Estimates for ideal, clean interfaces

surrogate r2SCAN+rVV10 gives PtCoO₂(0001) on BaSnF₆(112̄0) (remark: this method failed a lab check: work of separation) a work of separation of 1.1 J/m².
surrogate r2SCAN+rVV10 predicts that Fm-3m Fe3Al(110) on Fm-3m BaO(100) (remark: this method failed a lab check: work of separation) has a work of separation of 1.3 J/m².
surrogate r2SCAN+rVV10 predicts that YPt₃(100) on Mo(100) has a work of separation of 5 J/m².
surrogate r2SCAN+rVV10 gives Be(0001) bonded to Sr-ended orthorhombic perovskite-type SrHfO₃(101) (remark: this method failed a lab check: a work of adhesion's change between two substrates) a work of separation of 1.3 J/m².
surrogate r2SCAN+rVV10 predicts that Co₂Al₉(011) on Ti₃SiC₂(0001) has a work of separation of 3.9 J/m².
surrogate r2SCAN+rVV10 gives Ce(001) bonded to aluminium diboride-type MgB₂(101̄1) (remark: this method has passed no lab check, and failed one on pairs that react) a work of separation of 2.7 J/m².
surrogate r2SCAN+rVV10 predicts that ScAs(100) on Ta(100) has a work of separation of 2.7 J/m².
surrogate r2SCAN+rVV10 gives P-3m1 CaCd2As2(0001) on P63/mmc MoSe2(0001) a work of separation of 0.4 J/m².
surrogate r2SCAN+rVV10 gives Pm-3m Ni3Si(110) on P3121 AlPO4(0001) (remark: this method failed a lab check: work of separation) a work of separation of 2 J/m².
surrogate r2SCAN+rVV10 gives WN(101̄0) on TlBiTe₂(101̄4) (remark: this method failed a lab check: work of separation) a work of separation of 0.6 J/m².
surrogate r2SCAN+rVV10 predicts that BaAg₅(0001) on LaPb₃(100) has a work of separation of 1.4 J/m².
surrogate r2SCAN+rVV10 predicts that IrGe₄(0001) on Bi₂Ru₂O₇(111) has a work of separation of 2 J/m².